Machine-learning estimates, not calculations

crystal & theory & remark & work of separation W$_{sep}$ [J/m2] \\
\hline
hexagonal Nb$_2$GaC(0001) deposited on rhombohedral RbNdS$_2$(10$\bar{1}$4) & ML-estimated r²SCAN+rVV10 & this method failed a lab check: work of separation & 1.39 \\
ζ-Fe2N-type V$_2$C(110) deposited on cubic ScAl$_3$(111) & ML-estimated r²SCAN+rVV10 & - & 3.42 \\
orthorhombic Ag$_3$Sn(100) deposited on fcc Cu(110) & ML-estimated r²SCAN+rVV10 & - & 2.43 \\
orthorhombic CaB$_2$O$_4$(001) deposited on cubic InAs(110) & ML-estimated r²SCAN+rVV10 & - & 0.42 \\